ML estimates for real and hypothetical materials (not first-principles results):

[ML-r2SCAN] Ti₅N₄ [C2/m, No. 12]: reflectance (450 nm) = 55.8 %